tetragonal AlN2O6F (space group P4bm) was studied in ML-HSE, where its predicted band gap equals 5.38 eV.

triclinic TaSbO4 (space group P-1) was studied in ML-HSE, where its predicted band gap equals 3.81 eV.

RbCa23Zr3TaO32 (space group Fmm2) was studied in ML-HSE, where its predicted band gap equals 5.33 eV.

triclinic Ca3Mg8CrP8O32 (space group P-1) was studied in ML-PBE0, where its predicted band gap equals 4.66 eV.

Within ML-HSE, monoclinic cesium strontium hafnium selenide (Cs2Sr7HfSe10) (space group C2/c) is found to have a predicted band gap of 2.75 eV.

Zr3Te2S4 (space group P-3m1) was studied in ML-HSE, where its predicted band gap equals 0.30 eV.

Within ML-HSE, trigonal calcium indium aluminum fluoride (CaInAlF6) (space group P312) is found to have a predicted band gap of 5.13 eV.

cubic Hf2Gd2O5S2 (space group I-43m) was studied in ML-HSE, where its predicted band gap equals 3.82 eV.